Surrogate-model predictions

Calculations on a Ti_Ca substitution paired with Y at a Ca site in fluorite CaF2 with ML-estimated HSE06 (remark: shallow levels aren't counted) yield a +1/0 charge-state transition energy above the VBM of 8.5 eV.

Calculations on a cobalt interstitial beside a Ni_Mg substitution in periclase (MgO) with ML-estimated HSE06 (remark: shallow levels aren't counted) yield a location of ε(-2/-3) above the valence band edge of 6.52 eV.

Calculations on F on N's site next to interstitial Ga in wurtzite GaN with estimated HSE06 (remark: shallow levels aren't counted) yield a transition level above valence band (+1/0) of 3.02 eV.

Calculations on Cl at a C site next to a Sb atom occupying a C site in 3C-SiC with estimated HSE06 (remark: shallow levels aren't counted) yield a thermodynamic +3/+2 level above the valence band of 1.25 eV.

With ML-HSE06, we obtain for a nearest-neighbor pair of S at an O site and Ca on the Al site in θ-Al2O3 (remark: shallow levels aren't counted) a transition level above valence band (+3/+1) of 1.08 eV.

With estimated HSE06, we obtain for a pair made of a vanadium interstitial and N at a substitutional site in cubic diamond (carbon) (remark: shallow levels aren't counted) a transition level above valence band (+1/0) of 2.96 eV.

With ML-estimated HSE06, we obtain for a complex of C at a site normally held by O and Y on the Ti sublattice at nearest-neighbour separation in anatase TiO2 (remark: shallow levels aren't counted) a position of the 0/-2 level above the VBM of 3.51 eV.

Calculations on a complex of a C_Si substitution and a S atom occupying an O site in Si2N2O [Cmc21] with ML-estimated HSE06 (remark: shallow levels aren't counted) yield a location of ε(+2/+1) above the valence band edge of 0.82 eV.

Calculations on F on As's site next to N on As's site in cubic GaAs with ML-HSE06 (remark: shallow levels aren't counted) yield a (0/-2) level measured from the valence band maximum of 1.31 eV.

Calculations on Ba replacing a Si atom next to substitutional Si on the N sublattice in beta-Si3N4 with surrogate HSE06 (remark: shallow levels aren't counted) yield a transition level above valence band (+1/0) of 2.45 eV.

Calculations on Ge substituting for Ga directly beside Ni occupying one Ga site in monoclinic Ga2O3 with ML-estimated HSE06 (remark: shallow levels aren't counted) yield a +2/+1 level, VBM-referenced of 0.73 eV.

With ML-HSE06, we obtain for the Cu_Sn-Mg_Sn complex in romarchite (SnO) (remark: shallow levels aren't counted) a (0/-1) level measured from the valence band maximum of 0.18 eV.

With ML-predicted HSE06, we obtain for the O_i defect paired with the F-on-O substitution at nearest-neighbour distance in alpha-quartz SiO2 [P3221] (remark: shallow levels aren't counted) a position of the +1/0 level above the VBM of 1.49 eV.

Calculations on the Si_Al-N_i complex in rhombohedral LaAlO3 with ML-HSE06 (remark: shallow levels aren't counted) yield a +2/+1 level, VBM-referenced of 2.09 eV.

Calculations on the nearest-neighbour pair of a single Ga atom replacing Hf and W at a site normally held by Si in HfSiO4 [I41/amd] with surrogate HSE06 (remark: shallow levels aren't counted) yield a transition level above valence band (-2/-3) of 6.43 eV.

Calculations on the C_Hf-Sr_Zr pair in HfZrO4 [Pc] (an ordered alloy) with estimated HSE06 (remark: shallow levels aren't counted) yield a ε(-2/-4) − E_V of 4.73 eV.

Calculations on Sr substituting for Hf next to a single Ba atom replacing Hf in baddeleyite-type HfO2 with ML-HSE06 (remark: shallow levels aren't counted) yield a 0/-2 ionization level above the VBM of 1.55 eV.

With estimated HSE06, we obtain for a complex of substitutional C on the Zn site and one Sc atom in place of a host Zn atom at nearest-neighbour separation in wurtzite ZnO [P63mc] (remark: shallow levels aren't counted) a transition level above valence band (+3/+1) of 1.75 eV.

With ML-predicted HSE06, we obtain for the S_O-Zr_Y complex in cubic Y2O3 [Ia-3] (remark: shallow levels aren't counted) a position of the 0/-1 level above the VBM of 5.18 eV.

With ML-estimated HSE06, we obtain for C on W's site next to N on Se's site in 2H-WSe2 (remark: shallow levels aren't counted) a transition level for 0/-1 relative to the VBM of 0.36 eV.

Calculations on a complex of Na substituting for Zn and an O_i interstitial in zinc-blende ZnS with surrogate HSE06 (remark: shallow levels aren't counted) yield a transition level above valence band (+1/0) of 0.05 eV.

With ML-HSE06, we obtain for the Hf_Al-Sn_Al pair in wurtzite AlN [P63mc] (remark: shallow levels aren't counted) a ε(-1/-2) above the valence band maximum of 5.39 eV.

With estimated HSE06, we obtain for Mg on In's site next to S on O's site in bixbyite In2O3 (remark: shallow levels aren't counted) a +1/-1 ionization level above the VBM of 2.14 eV.

Calculations on the F_N substitutional defect next to a vacant B site in cubic BN with ML-estimated HSE06 (remark: shallow levels aren't counted) yield a transition level for +2/+1 relative to the VBM of 0.19 eV.